Machine-learning estimates, not calculations

| compound | space group | case | theory | result |
|---|---|---|---|---|
| anatase TiO2 | I41/amd | Ag on Ti's site next to Se on O's site | ML-HSE06 hybrid DFT | association energy (positive if bound) for Fermi energy at mid-gap 1.78 eV |
| 4H-carborundum | - | S substituting for C next to Cl substituting for C | ML-estimated HSE06 hybrid DFT | association energy (positive if bound) for Cl<sub>C</sub><sup>×</sup> + S<sub>C</sub><sup>•</sup> → (Cl<sub>C</sub>-S<sub>C</sub>)<sup>•</sup> 0.85 eV |
| zinc-blende gallium(III) phosphide | F-43m | native Ga interstitial next to B substituting for Ga | ML-predicted HSE06 hybrid DFT | association energy (positive if bound) for neutral defects 1.23 eV |
| GaAs | F-43m | C migration by the interstitial mechanism, zinc-blende, charge -2 | surrogate HSE06 hybrid DFT | migration barrier 1.12 eV |